Rough figures, taken from calculations and perturbed at random.

Within approximate HSE06 + spin-orbit coupling, the valence band step from Al0.25Ga0.75N to In0.125Al0.875N for the InxAl1−xN (x = 0.125)/AlxGa1−xN (x = 0.25) heterojunction grown on ZnO(0001) (remark: this method failed a lab check: barrier for holes) comes to -0.17 eV.
For the work per unit area to separate the interface into two free surfaces of P6/mmm LaCu2(10-11) on Fm-3m Ir2P(100), approximate r2SCAN+rVV10 yields about 4.27 J/m².
For the phosphorus atom replacing silicon at film site 19, with 7 titanium and 2 silicon neighbours, in wide sample 5 of an amorphous Ti0.50Si0.50 contact to silicon, we find the approximate r2SCAN (Ansatz, unrelaxed, k points: 3) segregation energy ΔE_seg vs. bulk to be about -0.76 eV.
Within approximate r²SCAN, the ΔE vs. main interface site (Si site, 3rd atomic layer of Si0.75Ge0.25) for the Si/Si0.75Ge0.25(001) heterostructure with B replacing an interfacial Ge or Si atom (1.66 x 10^14 cm^-2) (remark: the alloy is an ordered stand-in) comes to 0.00 eV.
Going by approximate r²SCAN, the segregation energy from bulk Si0.5Ge0.5 for Pb substituting for Ge or Si at the Si0.5Ge0.5/Si(110) heterointerface (0.6 x 10^14 cm^-2) (remark: the alloy is an ordered stand-in) should be about 0.0 eV.
According to approximate r²SCAN, the segregation energy per defect for a (11-23) grain boundary in Ru with S in hole 1 and S in hole 2 and its roomy atom taken out and C for its tight atom equals -1.7 eV.
Approximate r²SCAN predicts the ΔEm for migration in the (0 0 1) plane for Br_i diffusion in hexagonal lanthanum sesquioxide (singly negative) to be about 0.7 eV.
The table lists the approximate r2SCAN+rVV10 with HSE06 band edges Ec − EF at the interface for Fm-3m NbC(100) on I4/mmm CsAuCl3(001) (remark: this method failed a lab check: a barrier's change between two metals on one substrate) as 0.18 eV.
The approximate r²SCAN prediction for the maximum E_saddle among steps that move the dopant of N migration by the vacancy mechanism in Ge (Fd-3m, diamond-cubic, on Ge's site, paired with a vacancy of Ge, charge -2, unpaired electrons: 1) (remark: The search reached its limit of time before it had tried every likely hop, so a lower path is likelier than usual; r2SCAN's barrier changed by +0.30 eV from the smaller supercell to the larger, so it may not be converged in the cell's size; At the lowest form or the saddle a carrier is only weakly bound, and spreads over much of the supercell) is 2.39 eV.
Modelling the Y_Hf–La_Hf complex in ordered Hf0.5Zr0.5O2 (Pc, no. 7, modeled as an ordered alloy) (remark: the host may rearrange around La_Hf–Y_Hf(+1); the host may rearrange around La_Hf(+1)) with approximate PBE0, one finds that the binding energy Eb for La_Hf⁺ + Y_Hf⁰ -> (La_Hf–Y_Hf)⁺ (> 0 is attractive) is about 0.5 eV.
Note that the approximate HSE binding energy Eb for neutral defects (> 0 is attractive) for the Ga_Si–C_Si complex in alpha-quartz silicon(IV) oxide (P3221, no. 154) is about 1.02 eV.
